Estimates for ideal, clean interfaces

P-31m Ta2N(10-10) on Fm-3m Ac(100) | ML-r2SCAN+rVV10 | work per unit area to separate the interface into two free surfaces: 2.92 J m⁻²
CuPd(110) on CaZrO3(001) (orthorhombic perovskite structure) | ML-r2SCAN+rVV10 (remark: this method failed a lab check: a work of adhesion's change between two substrates) | reversible work per unit area to separate the interface into two free surfaces: 1.24 J m⁻²
P63/mmc Zr(10-10) on I-4 Ni3P(110) | ML-r2SCAN+rVV10 | work per unit area to separate the interface into two free surfaces: 3.91 J m⁻²
Pnma PtSi(011) on Pna21 BeSiN2(100) | ML-r2SCAN+rVV10 (remark: this method failed a lab check: work of separation) | work per unit area to separate the interface into two free surfaces: 2.31 J m⁻²
LaMg2 (100) [Fd-3m] grown on Zr (0001) [P63/mmc] | ML-r2SCAN+rVV10 | work per unit area to separate the interface into two free surfaces: 2.25 J m⁻²
Ir (111) bonded to Mo2C (110) | ML-r2SCAN+rVV10 (remark: this method has passed no lab check, and failed one on pairs that react) | reversible work per unit area to separate the interface into two free surfaces: 4.65 J m⁻²
Be (0001) bonded to MgB-terminated MgB2 (10−14) | ML-r2SCAN+rVV10 (remark: this method has passed no lab check, and failed one on pairs that react) | reversible work per unit area to separate the interface into two free surfaces: 2.41 J m⁻²
LaRh2 (110) [Fd-3m] grown on Ta2C (01-11) [P-3m1] | ML-r2SCAN+rVV10 | work per unit area to separate the interface into two free surfaces: 3.8 J m⁻²
R-3m CuAlO2(01-12) on I41/a BaWO4(001) | ML-r2SCAN+rVV10 | work per unit area to separate the interface into two free surfaces: 0.87 J m⁻²
Cmcm YSi(111) on Im-3m Fe(111) | ML-r2SCAN+rVV10 | work per unit area to separate the interface into two free surfaces: 3.14 J m⁻²
Zn (10-10) [P63/mmc] grown on PdTe (10-10) [P63/mmc] | ML-r2SCAN+rVV10 | work per unit area to separate the interface into two free surfaces: 0.74 J m⁻²
Fd-3m NdMg2(111) on Immm Nb3B4(001) | ML-r2SCAN+rVV10 | work per unit area to separate the interface into two free surfaces: 2.95 J m⁻²
Pt (111) bonded to HfC (001) | ML-r2SCAN+rVV10 (remark: this method has passed no lab check, and failed one on pairs that react) | reversible work per unit area to separate the interface into two free surfaces: 3.63 J m⁻²
ScS (100) [Fm-3m] grown on Mo2B (001) [I4/mcm] | ML-r2SCAN+rVV10 | work per unit area to separate the interface into two free surfaces: 2.31 J m⁻²
InTe (110) [Fm-3m] grown on Cu2HgSiTe4 (103) [I-42m] | ML-r2SCAN+rVV10 (remark: this method failed a lab check: work of separation) | work per unit area to separate the interface into two free surfaces: 0.53 J m⁻²
Mo (100) [Im-3m] grown on Mo2N (101) [I41/amd] | ML-r2SCAN+rVV10 | work per unit area to separate the interface into two free surfaces: 5.46 J m⁻²
Cr (110) [Im-3m] grown on GdAlO3 (001) [Pnma] | ML-r2SCAN+rVV10 (remark: this method failed a lab check: work of separation) | work per unit area to separate the interface into two free surfaces: 2.13 J m⁻²
K (110) [Im-3m] grown on Mo (111) [Im-3m] | ML-r2SCAN+rVV10 | work per unit area to separate the interface into two free surfaces: 1.06 J m⁻²
AgScO2 (01-12) [R-3m] grown on RbCl (100) [Fm-3m] | ML-r2SCAN+rVV10 | work per unit area to separate the interface into two free surfaces: 0.46 J m⁻²
Im-3m Fe(100) on Fm-3m NiO(100) | ML-r2SCAN+rVV10 (remark: this method failed a lab check: work of separation) | work per unit area to separate the interface into two free surfaces: 2.58 J m⁻²
P4/mmm TiAlN2(001) [rock salt (100)] on I4mm BaSrTi2O6(110) [perovskite (100)] | ML-r2SCAN+rVV10 (remark: this method failed a lab check: work of separation) | work per unit area to separate the interface into two free surfaces: 3.78 J m⁻²
LaCd (100) [Pm-3m] grown on LaLuO3 (100) [Pnma] | ML-r2SCAN+rVV10 (remark: this method failed a lab check: work of separation) | work per unit area to separate the interface into two free surfaces: 1.47 J m⁻²
Rh2P (100) [Fm-3m] grown on Cr3Si (100) [Pm-3n] | ML-r2SCAN+rVV10 | work per unit area to separate the interface into two free surfaces: 5.04 J m⁻²
R32 Ni3S2(10-11) on I4/m Zr5Te4(100) | ML-r2SCAN+rVV10 | work per unit area to separate the interface into two free surfaces: 0.61 J m⁻²